ML estimates for real and hypothetical materials (not first-principles results):

Mg2Ni3Pd3Pt14 (R-3c); ML-r2SCAN; reflectance at the local minimum of the reflection spectrum 62.7 %
Bi2MnO6Pb (R3); ML-r2SCAN+U and HSE06; longitudinal piezoelectric d constant maximised over direction 74.4 pC/N
SiTiY (P4/nmm); ML-r2SCAN; E_coh with spin-orbit coupling 5.17 eV atom⁻¹
barium triselenide (BaSe3) (P-421m); ML-r2SCAN+rVV10 and r2SCAN; thin-film piezo coefficient e31f (max.) 0.226 C/m²